Br1 Co1 Cs3 F9? ML-estimated elastic constant C11 is 26.1 gigapascals.
material=Cd0.71Mg0.29O, property=ML-estimated band gap, value=2.92 electronvolts
The room-temperature ML-estimated transverse velocity for Mg2Ge0.44Sn0.55Bi0.0086Sb0.0014 (Fm-3m) is approximately 3.1 km/s.
Table 1. Selected properties of Cd1 Fe2 Se3. ML-estimated coefficient of thermal conductivity: 0.126 W/(m K)